Approximate values from a learned model for known or invented materials:

compound & space group & case & theory & remark & result \\
\hline
amorphous Si61B39 oxynitride with 47% N & - & - & ML-r²SCAN+rVV10 & a learned potential made the glass & formation energy -1.9 eV/atom \\
BaBiF$_{6}$ & P4$_{2}$/mcm, no. 132 & - & ML-r²SCAN & - & electron effective mass 1.4 m_e \\
CaPtO$_{3}$ & R3, no. 146 & - & ML-r²SCAN & - & shear modulus 50 GPa \\
Be$_{2}$V$_{2}$O$_{7}$ & Fdd2, no. 43 & - & ML-r²SCAN & - & bulk modulus 56 GPa \\
KBH$_{4}$ (potassium borohydride) & P4$_{2}$/nmc, no. 137 & Ba-on-K substitution (Ba$_\text{K}$) & ML-HSE06 & further charges may be stable & transition level above valence band (+1/0) 6.4 eV \\
BiSI & Pnma & - & ML-r²SCAN and r²SCAN+rVV10 & - & static dielectric constant 38 \\
Ru2WIn8 & Cmmm & - & ML-r²SCAN & - & plasma frequency 2.6 eV \\
ScLaFe4 & F-43m & - & ML-r²SCAN & - & plasma frequency 3.1 eV \\